Values estimated by a neural network (not calculations)

At the ML-r²SCAN with HSE06 band edges level, LuB2 on SiGe(001) (remark: this method failed a lab check) shows an Ec − EF at the interface of 0.5 eV. According to ML-r²SCAN with HSE06 band edges, the RhTe/AlGaN2 (000-1) metal-semiconductor junction (remark: this method failed a lab check) has an Ec − EF at the interface of 2.8 eV. At the ML-r²SCAN with HSE06 band edges level, the Hf2Au/GaAs (001) metal-semiconductor junction (remark: this method failed a lab check) shows an Ec − EF at the interface of 0.4 eV. According to ML-r²SCAN with HSE06 band edges, LaOs2 on ZnO(000-1) (remark: this method failed a lab check) has an Ec − EF at the interface of 0.1 eV. At the ML-r²SCAN with HSE06 band edges level, the Ta2C/ZnSe (001) metal-semiconductor junction (remark: this method failed a lab check) shows an Ec − EF at the interface of 1.1 eV. According to ML-r²SCAN with HSE06 band edges, BePd on ZnO(0001) (remark: this method failed a lab check) has an Ec − EF at the interface of -0.7 eV. According to ML-r²SCAN with HSE06 band edges, the Ti3Au/ZnS (110) metal-semiconductor junction (remark: this method failed a lab check) has an Ec − EF at the interface of 1.1 eV. At the ML-r²SCAN with HSE06 band edges level, the YNi3/β-Ga2O3 (100) metal-semiconductor junction (remark: this method failed a lab check) shows an Ec − EF at the interface of 0.1 eV. According to ML-r²SCAN with HSE06 band edges, the ScRh/diamond (111) metal-semiconductor junction (remark: this method failed a lab check) has an Ec − EF at the interface of 4.1 eV. At the ML-r²SCAN with HSE06 band edges level, the PtIn2/6H-SiC (0001) metal-semiconductor junction (remark: this method failed a lab check) shows an Ec − EF at the interface of 1.3 eV. At the ML-r²SCAN with HSE06 band edges level, the HfNi2Si2/Ge (111) metal-semiconductor junction (remark: this method failed a lab check) shows an Ec − EF at the interface of 0.6 eV. According to ML-r²SCAN with HSE06 band edges, LaZn on GaAs(001) (remark: this method failed a lab check) has an Ec − EF at the interface of 0.2 eV.